Machine-learning estimates for materials that may not exist (not calculations)

crystal & symmetry & method & result \\
\hline
orthorhombic SrTa2O4 & Pbcm, No. 57 & ML-DFT (r2SCAN) & effective hole mass 0.56 mₑ \\
orthorhombic CsPu2PdCl9 & Cmce, No. 64 & ML-r2SCAN+rVV10 & effective hole mass 6.6 mₑ \\
monoclinic CoCuB8H12N6 & P21, No. 4 & ML-r2SCAN+rVV10 & effective hole mass 4.4 mₑ \\
PdF2 & Pbca & ML-DFT (r2SCAN) & effective hole mass 2.55 mₑ \\
triclinic CrAs2F12 & P-1, No. 2 & ML-r2SCAN+U+rVV10 & effective hole mass 46 mₑ \\
trigonal Cs3Cd2GeBr9 & P-3m1, No. 164 & ML-r2SCAN+rVV10 & effective hole mass 0.64 mₑ \\
Tl4PdSe2S8 & P-1 & ML-DFT (r2SCAN) & effective hole mass 1.42 mₑ \\
orthorhombic Rb2AgI3 & Pnma, No. 62 & ML-r2SCAN+rVV10 & effective hole mass 2.91 mₑ \\
monoclinic Ca2Mg4B3H3O12 & C2/c, No. 15 & ML-r2SCAN+rVV10 & effective hole mass 6.6 mₑ \\
tetragonal CsNb2O3F9 & P4/mmm, No. 123 & ML-DFT (r2SCAN) & effective hole mass 13.4 mₑ \\
triclinic C13In8AgF3P2O3S2 & P-1, No. 2 & ML-r2SCAN+rVV10 & effective hole mass 1.21 mₑ \\
orthorhombic Ba2NdScO5 & Cmc21, No. 36 & ML-DFT (r2SCAN) & effective hole mass 4.8 mₑ \\
rhombohedral Al6GeBi2Se9S4 & R-3m, No. 166 & ML-DFT (r2SCAN) & effective hole mass 1.75 mₑ \\
monoclinic NaFe10AgO16 & P21, No. 4 & ML-r2SCAN+U & effective hole mass 6.1 mₑ \\
monoclinic VP4O12 & C2/c, No. 15 & ML-DFT (r2SCAN) & effective hole mass 14.6 mₑ \\
BaPtO3 & P-31m & an ML model of a calculation of effective masses (r2SCAN on HSE06's structure, without spin-orbit coupling) & average effective mass of holes 2.59 mₑ \\
rhombohedral LiCrSeS & R3m, No. 160 & ML-DFT (r2SCAN) & effective hole mass 1.68 mₑ \\
triclinic C10H15N9Sr & P-1, No. 2 & ML-r2SCAN+rVV10 & effective hole mass 10.6 mₑ \\
monoclinic C9H6CrO3 & P21/m, No. 11 & ML-r2SCAN+rVV10 & effective hole mass 21.9 mₑ \\
BaLa2Se4 & Cmcm & ML-r2SCAN+rVV10 & effective hole mass 1.43 mₑ \\
hexagonal CoCu7O9 & P63/m, No. 176 & ML-DFT (r2SCAN) & effective hole mass 2.64 mₑ \\
rhombohedral Ca3Sb2Se6 & R-3m, No. 166 & ML-r2SCAN+rVV10 & effective hole mass 0.59 mₑ \\
MgLa2O4 & Pnma & ML-DFT (r2SCAN) & effective hole mass 3.4 mₑ \\
orthorhombic C4H4IN3 & Cmce, No. 64 & ML-r2SCAN+rVV10 & effective hole mass 3.5 mₑ \\